Surrogate-model predictions

sinoite (disilicon dinitride oxide), Si-site vacancy neighboring a Se substitutional on N / ML-predicted HSE06 hybrid DFT / association energy (> 0 is attractive) for Se_N^+1 + V_Si^-1 -> (Se_N-V_Si)^0: 4.74 eV
m-zirconium oxide, Cr interstitial neighboring a Sb substitutional on Zr / ML-HSE06 hybrid DFT / association energy (> 0 is attractive) for Sb_Zr^-1 + Cr_i^+1 -> (Sb_Zr-Cr_i)^0: 0.67 eV
alpha-quartz SiO2 (P3221), Cd on Si's site next to Ga on Si's site / surrogate HSE06 hybrid DFT (remark: shallow levels aren't counted) / transition level ε(0/−1) measured from the VBM: 1.79 eV
CdTe (F-43m), Pd migration by the interstitial mechanism, zinc-blende, charge +2 / ML-estimated HSE06 hybrid DFT / migration barrier: 0.7 eV
h-boron nitride, Ti substitutional on B neighboring a B-on-N antisite defect / ML-estimated HSE06 hybrid DFT / association energy (> 0 is attractive) for Fermi level at the conduction band minimum: 0.28 eV
Ge (Fd-3m), Ru migration by the interstitial mechanism, diamond-cubic, charge 0 / ML-r2SCAN meta-GGA / migration barrier: 0.74 eV
aluminium nitride, Sn substitutional on Al neighboring a C substitutional on Al / ML-estimated HSE06 hybrid DFT / association energy (> 0 is attractive) for neutral pair from neutral constituents: 1.96 eV
bixbyite indium sesquioxide, Ca substitutional on In neighboring a Be substitutional on In / ML-HSE06 hybrid DFT (remark: shallow levels aren't counted) / transition level ε(+2/+1) measured down from the CBM: 2.43 eV
monoclinic hafnium dioxide, Si substitutional on Hf neighboring a Li substitutional on Hf / surrogate HSE06 hybrid DFT / association energy (> 0 is attractive) for Li_Hf^-3 + Si_Hf^-1 -> (Li_Hf-Si_Hf)^-4: 0.31 eV
gallium(III) arsenide, vanadium interstitial neighboring a B substitutional on Ga / ML-predicted HSE06 hybrid DFT / association energy (> 0 is attractive) for Fermi level at the conduction band minimum: 0.26 eV
A-lanthanum(III) oxide, Li interstitial neighboring a Sb substitutional on La / ML-estimated HSE06 hybrid DFT / association energy (> 0 is attractive) for Sb_La^+2 + Li_i^+1 -> (Sb_La-Li_i)^+3: 0.16 eV
gallium(III) antimonide, B interstitial migration, triply positive / surrogate r2SCAN meta-GGA / migration barrier: 0.79 eV
diamond (carbon), Co interstitial neighboring substitutional As / estimated HSE06 hybrid DFT (remark: shallow levels aren't counted) / transition level ε(0/−1) measured from the VBM: 5.23 eV
alpha-aluminium oxide (R-3c), aluminum divacancy / ML-estimated HSE06 hybrid DFT (remark: shallow levels aren't counted) / transition level ε(−5/−6) measured from the VBM: 2.99 eV
ZnTe (F-43m), Ti on Zn's site next to interstitial H / ML-estimated HSE06 hybrid DFT / association energy (> 0 is attractive) for Ti_Zn^0 + H_i^-1 -> (Ti_Zn-H_i)^-1: 0.26 eV
rhombohedral LaAlO3 (R-3c), S on O's site next to Sr on Al's site / ML-estimated HSE06 hybrid DFT / association energy (> 0 is attractive) for Fermi level at the conduction band minimum: 0.27 eV
magnesia, Na interstitial neighboring a P substitutional on O / ML-estimated HSE06 hybrid DFT / association energy (> 0 is attractive) for P_O^+1 + Na_i^+1 -> (P_O-Na_i)^+2: -0.12 eV
antiferrodistortive strontium titanium oxide, Re substitutional on Sr neighboring a Ge substitutional on Ti / ML-predicted HSE06 hybrid DFT (remark: shallow levels aren't counted) / transition level ε(+4/+3) measured from the VBM: 1.24 eV
cubic Y2O3 (Ia-3), La on Y's site next to Zn on Y's site / estimated HSE06 hybrid DFT / association energy (> 0 is attractive) for La_Y^0 + Zn_Y^-3 -> (La_Y-Zn_Y)^-3: 0.25 eV
alpha-quartz germanium oxide (P3121), Zn substitutional on Ge neighboring a Li substitutional on Ge / ML-predicted HSE06 hybrid DFT (remark: shallow levels aren't counted) / transition level ε(−2/−3) measured down from the CBM: 1.66 eV
molybdenite (molybdenum(IV) sulfide) (P63/mmc), Sn substitutional on Mo neighboring a Sb substitutional on Mo / ML-estimated HSE06 hybrid DFT / association energy (> 0 is attractive) for neutral pair from neutral constituents: 0.01 eV
4H-carborundum, vanadium substitutional on Si neighboring a Ga substitutional on Si / ML-HSE06 hybrid DFT / association energy (> 0 is attractive) for Ga_Si^-1 + vanadium_Si^+1 -> (Ga_Si-vanadium_Si)^0: 0.61 eV
β-gallia (C2/m), C substitutional on O neighboring an As substitutional on O / ML-predicted HSE06 hybrid DFT (remark: shallow levels aren't counted) / transition level ε(+5/+3) measured from the VBM: 1.05 eV
hafnium zirconate (Pc), Zn substitutional on Zr neighboring a N substitutional on O, chemically ordered alloy / ML-estimated HSE06 hybrid DFT (remark: shallow levels aren't counted) / transition level ε(+3/+2) measured from the VBM: 1.57 eV